Surrogate-model predictions for possibly hypothetical materials.

crystal & space group & functional & static k value \\
\hline
AsO$_{40}$Sc$_{10}$V$_{9}$ & No. 5 & ML-DFT-r2SCAN & 19.2 \\
FePo & No. 186 & ML-r2SCAN+rVV10, with HSE06's ε∞ & 12.2 \\
AsKO$_{7}$P$_{2}$ & No. 2 & ML-DFT-r2SCAN & 6.9 \\
CsRbSSe & No. 1 & ML-r2SCAN and r2SCAN+rVV10 & 5.99 \\
triclinic CeNd$_2$Hf$_3$H$_3$O$_9$ & P-1 & ML-r2SCAN+U and HSE06 & 20.5 \\
Ga3GdN4 & Cm & ML-DFT-r2SCAN & 13.0 \\
La$_{2}$PdS$_{16}$Sb$_{4}$Ti$_{2}$ & No. 164 & ML-r2SCAN and r2SCAN+rVV10 & 38.1 \\
CuNbS$_{3}$ & No. 90 & ML-DFT-r2SCAN & 26.2 \\
FO$_{2}$RbSe & No. 11 & ML-DFT-HSE06 & 5.95 \\
K2Ge2S5·H2O & P1 & ML-DFT-r2SCAN & 6.8 \\
As$_{2}$O$_{11}$Te$_{3}$ & No. 2 & ML-r2SCAN and r2SCAN+rVV10 & 15.5 \\
Cu$_{4}$Te$_{4}$Th & No. 121 & ML-DFT-r2SCAN & 13.1 \\